Estimates, from a fitted model

For each compound: ML-estimated volume modulus [GPa]; ML-estimated volume per atom [Å³]; ML-estimated modulus of rigidity [GPa]
Zn6Ir5 is 193 14.18 75
Zn0.1462Mg0.8287Al0.102Ge0.922O2.974 is 142 11.02 67
Os0.26Pt0.74 is 305 14.72 121
NaIr2O6 is 137 11.91 55
Sr3(PS4)2 is 38.4 24.3 19.4
CdBr (F-43m) is 21.3 30.2 8.1
La0.41Ce0.59Sn3 is 56 26.6 26.6
CaMgAs2O7 (P21/c) is 91 12.44 45.4
Ba2VClO4 is 49.5 19.25 22.6
Er2Ge4N6C is 120 13.62 72
CoSi(BiO3)2 is 85 13.14 44.0
EuBCl2F2 is 32.6 18.78 16.0
LuScO3 is 178 12.04 92
CdBi is 34.9 30.1 13.2
Li3BiF6 (P21/c) is 45.3 11.61 26.8
Sr2TiSnO6 is 157 12.51 93
InAsO4 is 88 12.81 45.1
K0.12Na1.88MgC2O6 (R-3m) is 66 10.71 36.1
Ba0.92Ni4Sb8.4Sn3.6 is 78 23.5 43.0
CoP2H14Si4N2O6 is 20.7 10.79 12.5
NbCoIn5 is 91 20.4 43.5
CaSi2Ni2O7 is 123 11.03 62
SrGeOCu2 is 81 15.99 42.6
Sm2Co2Se2O3 is 86 16.07 42.5